Estimated by a model fitted to DFT

| Crystal | Functional | Remark | W_sep [J m⁻²] |
|---|---|---|---|
| film of hexagonal WB₂ (0001) on cubic PrN (100) | ML-predicted r2SCAN+rVV10 | this method failed a lab check: work of separation | 2.8 |
| film of trigonal HfTe₂ (0001) on rhombohedral TlBiTe₂ (0001) | ML-predicted r2SCAN+rVV10 | this method failed a lab check: work of separation | 0.3 |